{"compound": "tetragonal CrNi₅Pd₂", "space_group": "I4/mmm, No. 139", "method": "ML-r²SCAN", "C_abs/V of a small sphere in water (700–1350 nm) [μm²/μm³]": 2.86}
{"compound": "ErIn2Ga4", "space_group": "Cmmm", "method": "ML-r²SCAN", "C_abs/V of a small sphere in water (700–1350 nm) [μm²/μm³]": 2.13}
{"compound": "orthorhombic Zr₂IrSe", "space_group": "Pmmm, No. 47", "method": "ML-r²SCAN", "C_abs/V of a small sphere in water (700–1350 nm) [μm²/μm³]": 7.10}
{"compound": "monoclinic La₄ZrIn₃Co₈", "space_group": "Pm, No. 6", "method": "ML-r²SCAN", "C_abs/V of a small sphere in water (700–1350 nm) [μm²/μm³]": 4.50}
{"compound": "CaNiAl4", "space_group": "Cmcm", "method": "ML-r²SCAN", "C_abs/V of a small sphere in water (700–1350 nm) [μm²/μm³]": 4.69}
{"compound": "Y6AlP2", "space_group": "P-62m", "method": "ML-r²SCAN", "C_abs/V of a small sphere in water (700–1350 nm) [μm²/μm³]": 5.53}
{"compound": "tetragonal As₅ZnSe₄", "space_group": "I4/m, No. 87", "method": "ML-r2SCAN+rVV10", "C_abs/V of a small sphere in water (700–1350 nm) [μm²/μm³]": 3.29}
{"compound": "cubic Ca₆ZrTh₈", "space_group": "Fm3̄m, No. 225", "method": "ML-r²SCAN", "C_abs/V of a small sphere in water (700–1350 nm) [μm²/μm³]": 4.30}
{"compound": "Y2Pd6Si", "space_group": "R-3m", "method": "ML-r²SCAN", "C_abs/V of a small sphere in water (700–1350 nm) [μm²/μm³]": 6.31}
{"compound": "La5Cu2Au", "space_group": "I-4m2", "method": "ML-r²SCAN", "C_abs/V of a small sphere in water (700–1350 nm) [μm²/μm³]": 3.83}
{"compound": "orthorhombic Hf₂YPd₄Si₄", "space_group": "Immm, No. 71", "method": "ML-r²SCAN", "C_abs/V of a small sphere in water (700–1350 nm) [μm²/μm³]": 4.97}
{"compound": "Sc2AlSn2", "space_group": "P4/mbm", "method": "ML-r²SCAN", "C_abs/V of a small sphere in water (700–1350 nm) [μm²/μm³]": 4.65}
{"compound": "trigonal Hf₁₀Co₃Ir₂Rh₂₅", "space_group": "P3m1, No. 156", "method": "ML-r²SCAN", "C_abs/V of a small sphere in water (700–1350 nm) [μm²/μm³]": 3.67}
{"compound": "tetragonal Mg₃Zn₁₄Ga₁₀Co₉Ge₆", "space_group": "P4/nmm, No. 129", "method": "ML-r²SCAN", "C_abs/V of a small sphere in water (700–1350 nm) [μm²/μm³]": 4.14}
{"compound": "ScAuZn4", "space_group": "P-6m2", "method": "ML-r²SCAN", "C_abs/V of a small sphere in water (700–1350 nm) [μm²/μm³]": 5.36}
{"compound": "rhombohedral Sc₈Ge₃AsTe₄", "space_group": "R3̄m, No. 166", "method": "ML-r²SCAN", "C_abs/V of a small sphere in water (700–1350 nm) [μm²/μm³]": 4.02}
{"compound": "ZnSnSe2F", "space_group": "P4/nmm", "method": "ML-r²SCAN", "C_abs/V of a small sphere in water (700–1350 nm) [μm²/μm³]": 14.6}
{"compound": "hexagonal Sc₂H₃Ir", "space_group": "P6₃/mmc, No. 194", "method": "ML-r²SCAN", "C_abs/V of a small sphere in water (700–1350 nm) [μm²/μm³]": 7.18}
{"compound": "HfYCu4", "space_group": "F-43m", "method": "ML-r²SCAN", "C_abs/V of a small sphere in water (700–1350 nm) [μm²/μm³]": 4.61}
{"compound": "orthorhombic ZrPt₅N₂", "space_group": "Immm, No. 71", "method": "ML-r²SCAN", "C_abs/V of a small sphere in water (700–1350 nm) [μm²/μm³]": 5.44}
{"compound": "orthorhombic BaAg₂AuZn", "space_group": "Imm2, No. 44", "method": "ML-r²SCAN", "C_abs/V of a small sphere in water (700–1350 nm) [μm²/μm³]": 4.79}
{"compound": "orthorhombic Mg₂Rh₄Zn₂B", "space_group": "Pbam, No. 55", "method": "ML-r²SCAN", "C_abs/V of a small sphere in water (700–1350 nm) [μm²/μm³]": 5.79}
{"compound": "tetragonal Te₃Rh₂Ag", "space_group": "P4/mmm, No. 123", "method": "ML-r²SCAN", "C_abs/V of a small sphere in water (700–1350 nm) [μm²/μm³]": 6.11}
{"compound": "Mg3AgAl12", "space_group": "P4/mmm", "method": "ML-r²SCAN", "C_abs/V of a small sphere in water (700–1350 nm) [μm²/μm³]": 1.26}